Estimates, from a fitted model

For each compound: ML-estimated highest optical phonon frequency [cm⁻¹]; ML-estimated Debye temperature [kelvin]
MnNi6, 300 450
BaCBr0.7Cl0.3NO, 2100 210
Gd2Ir2S7, 390 300
KCs2InF6, 480 240
KSrV3O9 (P212121), 990 330
LuAl66, 320 440
K2CoBr4, 230 150
Sr2CaFeO6, 710 440
Co3BAsO7, 1200 450
ScGa3(BO3)4, 1300 680
HfCuAgSe3, 230 180
Cu3P4Ir2O20, 1200 330
Cs2MnSi3W2O14, 1200 350
In1.94Cu0.06O3, 650 420
SrTeN2O, 1600 240
KVSF4, 740 260
CeGeI, 230 170
BaBi2MgO5, 660 270
Sr0.46Cd0.54H2, 1500 300
Ho2BaFe2OsO9, 740 390
CsLi(CN)2, 2100 160
S3Br1.92Cl0.08O14, 1200 240
Cs2BaF4, 260 190
Sr2Fe0.73Eu0.27TeO6, 750 430